Estimates, from a fitted model

# ML-estimated lattice thermal conductivity [W m⁻¹ K⁻¹]; ML-estimated heat of formation [eV/atom]
YCsS3: 1.78 -1.74